Estimates for ideal, clean interfaces

With estimated r2SCAN+rVV10, we obtain for the MoP(0001)/ε-GaSe(0001) interface (remark: this method failed a lab check: work of separation) a work per unit area to separate the interface into two free surfaces of 1.57 J m⁻².
With estimated r2SCAN+rVV10, we obtain for the SiC₂N₄(110)/RuSi(110) interface a work per unit area to separate the interface into two free surfaces of 0.65 J m⁻².